Approximate values: calculated results with some random noise added.

Density functional theory with approximate HSE06 puts the binding energy (positive if they attract) (between neutral defects) for O on a lattice site neighboring a C vacancy in diamond (C) at about 5.36 eV.
Result for S-site C neighboring Mo-site Nb in 2H-MoS2, approximate HSE06 level, binding energy (positive if they attract) (between neutral defects): -0.35 eV.
For reference, the approximate HSE06 binding energy (positive if they attract) (between neutral defects) for N-site C neighboring N-site O in h-BN is about 3.63 eV.
Checked the approximate HSE06 binding energy (positive if they attract) (between neutral defects) for F on O's site next to F on O's site in alpha-quartz GeO2 (P3121) and got about 2.54 eV.
For Al-site Mg neighboring Al-site Si in AlN, approximate HSE06 gives the binding energy (positive if they attract) (between neutral defects) as about 5.83 eV.
For O-site F neighboring In-site Hf in monoclinic InGaZnO4 (P2/m, #10, ordered alloy phase), the approximate HSE06 binding energy (positive if they attract) (between neutral defects) is -0.65 eV.
Applied to P-site O neighboring In-site Si in InP, approximate HSE06 gives the binding energy (positive if they attract) (between neutral defects) as about 0.81 eV.
The approximate HSE06 result for the binding energy (positive if they attract) (between neutral defects) of Hf-site Ca neighboring Hf-site Sc in monoclinic HfO2 (remark: the host may rearrange around Ca_Hf–Sc_Hf(0); the host may rearrange around Ca_Hf(0)) is 0.96 eV.
Approximate HSE06 | O-site F neighboring H in an interstitial position in monoclinic ZrO2 (P21/c, #14) | binding energy (positive if they attract) (between neutral defects) | about 2.52 eV
When Ga-site Sc neighboring Ga-site Zn in GaN is treated with approximate HSE06, the binding energy (positive if they attract) (between neutral defects) is about -0.05 eV.
Our approximate HSE06 estimate of the binding energy (positive if they attract) (between neutral defects) for O-site F neighboring a Si vacancy in alpha-quartz SiO2 (P3221, #154) (remark: the host may rearrange around F_O(0)) is about 6.1 eV.
For the binding energy (positive if they attract) (between neutral defects) of H in an interstitial position neighboring H in an interstitial position in zircon-type ZrSiO4, approximate HSE06 yields about 3.64 eV.
Approximate HSE06 predicts the binding energy (positive if they attract) (between neutral defects) for Si-site Mg neighboring Si-site Mg in α-quartz SiO2 (remark: Mg_Si–Mg_Si can rearrange into a lower defect; the host may rearrange around Mg_Si(0)) to be 4.19 eV.
Checked the approximate HSE06 binding energy (positive if they attract) (between neutral defects) for O-site Cl neighboring Zn-site Cu in ZnO and got 1.23 eV.
Here the binding energy (positive if they attract) (between neutral defects) for S on a lattice site neighboring Se on a lattice site in Si is given by approximate HSE06 as 1.5 eV.
System: a Te vacancy neighboring a Zn vacancy in ZnTe (remark: v_Te can rearrange into a lower defect); functional: approximate HSE06; binding energy (positive if they attract) (between neutral defects): 3.51 eV.
We consider Bi on a lattice site neighboring Cl in an interstitial position in Si, for which the approximate HSE06 binding energy (positive if they attract) (between neutral defects) is 0.07 eV.
